amorphous Si68Cu28Ga4 oxide was studied in ML-r²SCAN+rVV10 (remark: a learned potential made the glass), where its modulus of elasticity in tension equals 62 GPa. the Co (0001)/Ta2O5 (110) interface was studied in ML-r²SCAN+rVV10 with HSE06 band edges, where its electron Schottky barrier equals 1.75 eV. Within ML-r2SCAN meta-GGA, the (11-3) surface of Ir2SnP (space group P21/c) is found to have a surface energy σ of 1.51 J/m². Within ML-r2SCAN meta-GGA, the (001) surface plane of CsKSe (space group P4/nmm, #129) is found to have an E_vac − E_VBM of 2.90 eV. Within ML-DFT (PBEsol), the (10-14) surface plane of dysprosium tungstate (space group R-3c, #167) (remark: 4f levels left out) is found to have an E_vac − E_VBM of 7.60 eV. Within ML-r²SCAN+rVV10, the (0001) surface plane of Te2Sb2O11 (space group R32, #155) is found to have an E_vac − E_VBM of 8.22 eV. a film of GaSb (110) on PbO (100) was studied in ML-r²SCAN+rVV10 with HSE06 band edges, where its valence-band offset (film minus the substrate) equals 1.01 eV. Within ML-r²SCAN with HSE06 band edges, ZrCu5 on a β-Ga2O3 (100) substrate (remark: this method failed a lab check) is found to have an electron Schottky barrier of 0.24 eV. Within ML-HSE06 hybrid DFT, amorphous Ge23Ga13Se64 (remark: a learned potential made the glass) is found to have an estimated electronic band gap ignoring tail states of 2.18 eV. Sr8LaHf3V6O27 (space group P-31m) was studied in ML-r2SCAN meta-GGA, where its shear modulus μ equals 104 GPa. Within ML-r²SCAN+rVV10 with HSE06 band edges, a film of RbSmO2 (10-14) on YScO3 (110) (remark: 4f levels left out) is found to have a valence-band offset (film minus the substrate) of 0.16 eV. AuCu3 on a Si (110) substrate, with interfacial Ga was studied in ML-r2SCAN meta-GGA, where its interfacial energy γ equals 0.73 J/m². BeB2S4 (space group I-4, #82) was studied in ML-r²SCAN+rVV10, where its lattice contribution to the thermal conductivity at 300 K (directional average, single isotope per element, r2SCAN + BTE) equals 60 W/(m K). Sc on Sn's site in Sr2SnO4 (space group I4/mmm) (in the growth that favours it most) was studied in ML-r²SCAN with HSE06 band edges (remark: further charges may be stable), where its midgap formation energy equals -0.20 eV. Ba2SrSn4Pt2O15 (space group Pnma, #62) was studied in ML-r2SCAN meta-GGA, where its electron effective mass equals 0.68 m₀. The N self-interstitial in CaBe2N2 (space group I4/mcm, #140) was studied in ML-r²SCAN with HSE06 band edges (remark: further charges may be stable), where its E(-1/0) - E_VBM equals 1.71 eV. C12H26Br2N2O2 (space group P-1, #2) was studied in ML-r²SCAN+rVV10, where its electron effective mass equals 2.20 m₀. Within ML-r2SCAN meta-GGA, Mg3SiGe2As6 (space group Fdd2, #43) is found to have a static k value of 11.8. Within ML-r²SCAN+rVV10, Si5Se8 (space group R-3m, #166) is found to have an estimated bandgap energy of 0.00 eV. Within ML-r2SCAN meta-GGA, PtBe4Zn (space group F-43m, #216) is found to have a formation energy of -0.42 eV/atom. MgAlB6 (space group Cmce, #64) was studied in ML-r2SCAN meta-GGA, where its electron effective mass equals 0.48 m₀. The tantalum–tungsten anti-site defect pair in D03 TaW3 (charge: 0) was studied in ML-r2SCAN meta-GGA, where its energy cost of swapping two nearby atoms equals -0.01 eV. LiAl12V7Ga14 (space group I4/mmm, #139) was studied in ML-r2SCAN meta-GGA (remark: without LO-TO splitting), where its highest-frequency Γ mode without LO–TO splitting equals 409 cm^-1. Within ML-HSE06 hybrid DFT, LiBaUTe3 (space group Cmcm, #63) is found to have an estimated bandgap energy of 0.83 eV. Within ML-r²SCAN+rVV10, Rb2CdSnS4 (space group C2/c, #15) (at 300 K) is found to have an isotopically pure lattice thermal conductivity of 0.44 W/(m K). Within ML-r2SCAN meta-GGA, ScCuAu (space group I4mm) is found to have a plasma energy of 4.62 eV. Within ML-r²SCAN+U, Cs2Rb4Mg2U2Ni2O13 (space group P31c, #159) (remark: without LO-TO splitting) is found to have a highest-frequency Γ mode without LO–TO splitting of 784 cm^-1. Fe on Ga's site in GaAlSb2 (space group I-42d) was studied in ML-r²SCAN+rVV10 with HSE06 band edges (remark: further charges may be stable), where its E(-1/0) - E_VBM equals 0.38 eV. Within ML-HSE06+SOC, an In0.3125Al0.125Ga0.5625N/In0.0625Al0.3125Ga0.625N heterostructure on Al0.875Ga0.125N(10−10) (remark: this method failed a lab check) is found to have a conduction-band offset (second layer minus the first layer) of 0.83 eV. Within ML-r²SCAN+rVV10, double-layer NiC4N2H8O4 (remark: this method failed a lab check) is found to have a reversible work of separation per unit interface area of 0.549 J/m². Y2RuRh6 (space group P-3m1, #164) was studied in ML-r2SCAN meta-GGA, where its plasma energy equals 3.69 eV. melt-quenched amorphous Se64Ge20P8S8 was studied in ML-r²SCAN+rVV10 (remark: a learned potential made the glass), where its modulus of elasticity in tension equals 13.5 GPa.